Approximate values: calculated results with some random noise added.

According to approximate r²SCAN, the grain-boundary segregation free energy ΔG$_{seg}$ for the Al(In) alloy at 700 K equals about -0.16 eV.
Question: For As on Ga's site next to Si on Ga's site in zinc-blende GaAs (F-43m), what is the binding energy (energy cost of separating the pair) for (As$_{\mathrm{Ga}}$-Si$_{\mathrm{Ga}}$)$^{+2}$ from As$_{\mathrm{Ga}}^{+1}$ + Si$_{\mathrm{Ga}}^{+1}$ in approximate HSE06? Answer: 0.06 eV.
The entry for an In vacancy defect paired with a substitutional S impurity at the As site in CuAu-I ordered In$_{0.5}$Ga$_{0.5}$As (#115, atomically ordered alloy) records the approximate r²SCAN (-1/0) defect level above the top of the valence band as about -0.28 eV.
The predicted ideal work of separation with unrelaxed surfaces for crystalline Ru$_{3}$Ti/a-ZrO$_{2}$, with 7 interfacial O atoms per nm² (remark: a learned potential made the glass), using approximate r²SCAN, is 3.76 J/m².
The value we adopt for the approximate HSE06 binding energy (energy cost of separating the pair) for (Si$_{\mathrm{Hf}}$-Ti$_{\mathrm{Hf}}$)$^{-1}$ from Si$_{\mathrm{Hf}}^{0}$ + Ti$_{\mathrm{Hf}}^{-1}$ of Si on Hf's site next to Ti on Hf's site in monoclinic HfO2 (P21/c) is 0.15 eV.
Question: For the Sb-on-Si defect in atomic layer 4 (site 3, next to 4 Si atoms) of the Si/amorphous Ti$_{0.50}$Si$_{0.50}$ junction, sample 7, what is the ΔE$_{seg}$ (bulk reference) in approximate r²SCAN (VASP, relaxed, k points: 4, spin orbit: False)? Answer: about -0.2 eV.
The approximate r²SCAN functional places the change in the band discontinuities (Si$_{0.5}$Ge$_{0.5}$ minus silicon) for substitutional Pb on Ge or Si sites at the Si$_{0.5}$Ge$_{0.5}$/Si(111) interface (2D concentration of 0.65×10¹⁴ atoms per cm²) (remark: the alloy is an ordered stand-in) at about 0.0 eV.
Within the approximate r²SCAN approximation, the binding energy between a solute atom and a vacancy (positive if favourable) for Au-vacancy-assisted migration of Au-site Ni in gold (remark: 2 of the search's elastic bands or relaxations gave no result, which could hide a lower path) takes the value about 0.04 eV.
The approximate HSE06 functional places the (-3/+1) defect level above the top of the valence band for an Al vacancy defect paired with a substitutional N impurity at the O site in rhombohedral lanthanum aluminum oxide (#167) at 2.7 eV.
Property: 3D migration barrier; system: interstitial vanadium diffusion in cubic calcium difluoride (#225, fluorite-type, 3+ charge state, unpaired electrons: 2) (remark: r2SCAN's barrier changed by -0.44 eV from the smaller supercell to the larger, so it may not be converged in the cell's size); approximate HSE06 value: about 2.30 eV.
The approximate r²SCAN segregation energy relative to bulk germanium for the GaAs/Ge(001) heterojunction with Cl incorporated interstitially at the interface (2D concentration of 1.55×10¹⁴ atoms per cm²) (remark: another sort of site lies lower) is about -0.2 eV.
Using approximate HSE06, we find that the binding energy (energy cost of separating the pair) for neutral defects for Be on Al's site next to Ga on Al's site in wurtzite AlN (P63mc) is about 0.15 eV.
Result for a tetragonal AlInAs$_{2}$(100) [zincblende (110)]/hexagonal Ba$_{4}$Ta$_{2}$O$_{9}$(10$\bar{1}$0) heterostructure, approximate r²SCAN+rVV10 with HSE06 band edges level, valence band offset (film relative to the substrate): about 1.71 eV.
System: Ga-vacancy-assisted migration of Ga-site Y in monoclinic gallia (#12, β-phase, 3- charge state) (remark: r2SCAN's barrier changed by +0.34 eV from the smaller supercell to the larger, so it may not be converged in the cell's size; In r2SCAN a form with the empty site further from the guest, or the host further rearranged, lies up to 0.2 eV below the lowest compact form); functional: approximate r²SCAN; E$_{m}$ along [0 1 0]: 2.1 eV.
If approximate r²SCAN+rVV10 is used for Pnma HfSi(001) on Cmce BaB2Se6(001) (remark: this method failed a lab check: work of separation), the resulting work of interfacial separation is 1.23 J/m².
With approximate r²SCAN, the segregation energy relative to bulk silicon for the Ge/Si(110) heterojunction with Se on an interfacial Ge or Si site (2D concentration of 1.59×10¹⁴ atoms per cm²) is -0.1 eV.
For the segregation energy relative to bulk silicon for the Si$_{0.5}$Ge$_{0.5}$/Si(111) heterojunction with Na incorporated interstitially at the interface (2D concentration of 0.65×10¹⁴ atoms per cm²) (remark: the alloy is an ordered stand-in), the approximate r²SCAN value is about -0.30 eV.
